crystal, symmetry, system, functional, remark, result
amorphous SiO2/HfO2 with an oxide layer of 75% Zr and 25% Tl, -, -, ML-r2SCAN, a learned potential made the glass; this method failed a lab check; the HfO2 is largely crystalline, Vth change -0.35 V
Sc₂WN₄, #63, "Sc_N defect, in the growth that favours it most", ML-r2SCAN with HSE06 band edges, further charges may be stable, defect formation energy at mid-gap 3.4 eV